Machine-learning estimates for materials that may not exist.

Calculations on the (100) Ge$_3$PdY surface (I4mm) with ML-RPBE yield an adsorption energy of Cl by RPBE of -1.39 eV.

Calculations on the (11$\bar{2}$1) FeInTm surface (P$\bar{6}$2m) with ML-RPBE yield an adsorption energy of H by RPBE of -0.74 eV.